Machine-learning estimates, not calculations

formula	method	remark	work of separation per unit area [J/m2]
Pnma SrCO₃ (101) covered by P2₁/m TiS₃ (001)	ML-estimated r2SCAN+rVV10	-	0.3
I4/mmm Sr₂TiO₄ (001) covered by I-42d CuPN₂ (101)	ML-estimated r2SCAN+rVV10	-	1.5
P4₂/nmc HfO₂ (001) covered by P4₂/mnm IrO₂ (100)	ML-estimated r2SCAN+rVV10	this method failed a lab check: work of separation	2.5
Cmcm Y3Ge4(001) on Pm-3m Ti3InN(111)	ML-estimated r2SCAN+rVV10	-	2.5
P6/mmm YSi₂ (10-11) covered by P-3m1 Ti₂O (0001)	ML-estimated r2SCAN+rVV10	-	3.4
Pm-3m Ca₃SnO (110) covered by Fd-3m MgCu₂ (110)	ML-estimated r2SCAN+rVV10	this method failed a lab check: work of separation	1.8
P4/mmm NbRu (110) covered by Fm-3m AcH₂ (110)	ML-estimated r2SCAN+rVV10	-	2.5
I4/mmm Sr₂TiO₄ (001) covered by Pa-3 CuS₂ (100)	ML-estimated r2SCAN+rVV10	this method failed a lab check: work of separation	0.6
I-42d CuAlTe2(001) on Fm-3m SnF3(100)	ML-estimated r2SCAN+rVV10	-	1.1
P6₃/mcm Hf₅Al₃N (0001) covered by Cmcm Pd₃Te₂ (110)	ML-estimated r2SCAN+rVV10	-	3.6
Cmce BaSiN₂ (010) covered by Fm-3m Ir (110)	ML-estimated r2SCAN+rVV10	this method failed a lab check: work of separation	1
Cmcm DyCl₃ (001) covered by P2₁/c Co₂Al₉ (101)	ML-estimated r2SCAN+rVV10	this method failed a lab check: work of separation	0.6
Cmcm CaTi₂O₄ (001) covered by Fm-3m Ag (111)	ML-estimated r2SCAN+rVV10	-	1.5
Fd-3m TiW(100) [bcc (100)] on Pnna GeAsSe(001)	ML-estimated r2SCAN+rVV10	this method failed a lab check: work of separation	2.9
Pnma SrNbO₃ (010) covered by Pm-3m YPt₃ (100)	ML-estimated r2SCAN+rVV10	-	3.1
P-31m CdAs₂O₆ (10-10) covered by P2₁3 PtAl (100)	ML-estimated r2SCAN+rVV10	this method failed a lab check: work of separation	2.6